| compound | space group | method | IR intensity of the most intense mode [km/mol] |
|---|---|---|---|
| RbTeO2F | C2 | ML-r2SCAN meta-GGA | 677 |